## bilayer GePTe
ML-r2SCAN+rVV10 results
remark: this method failed a lab check
work of adhesion: 0.29 J m-2